Neural-network predictions for real and hypothetical materials (not simulated directly).

[ML-HSE] triclinic C14H10CuN2O11Sr (P-1): high-frequency dielectric constant ε_∞ = 2.82